Approximate values from a learned model for possibly hypothetical materials (not simulated directly).

ML-HSE06 hybrid DFT gives KAg3Cl4 (potassium silver chloride) (space group I-42m) a predicted band gap of 2.63 eV.